Estimated by a model fitted to DFT

| Formula | Theory | Remark | Work of separation [J m-2] |
|---|---|---|---|
| interface between Ta(110) and AlPO4(10−12) | estimated r2SCAN+rVV10 | this method failed a lab check: a work of adhesion's change between two substrates | 1.76 |
| Fm-3m CeO2(111) on Pnnm RuSb2(010) | estimated r2SCAN+rVV10 | - | 0.63 |
| interface between Nb(110) and OsO2(110) | estimated r2SCAN+rVV10 | this method has passed no lab check, and failed one on pairs that react | 4.31 |
| P6_3/mcm Hf5Si3(0001)/Fddd RuGa2(001) interface | estimated r2SCAN+rVV10 | this method failed a lab check: work of separation | 3.44 |
| P63/mcm Zr5Al3C(10-10) on P-3m1 Pr2O3(0001) | estimated r2SCAN+rVV10 | this method failed a lab check: work of separation | 1.58 |
| Fd-3m Ge(110)/Fdd2 Sr3As4(110) interface | estimated r2SCAN+rVV10 | - | 1.06 |
| Im-3m Cs(100)/I4/m Ba2CaWO6(110) interface | estimated r2SCAN+rVV10 | this method failed a lab check: work of separation | 0.72 |
| I-42m V3S(110)/Pm-3m MgPd(100) interface | estimated r2SCAN+rVV10 | - | 3.25 |